Estimates for ideal, clean interfaces

{"compound": "cubic TaN(100)/cubic GaSb(110) interface", "method": "estimated r2SCAN+rVV10", "remark": "this method failed a lab check: work of separation", "work of separation W_sep [J m-2]": 1.27}
{"compound": "tetragonal NbAs(001)/bcc Cr(100) interface", "method": "estimated r2SCAN+rVV10", "work of separation W_sep [J m-2]": 3.66}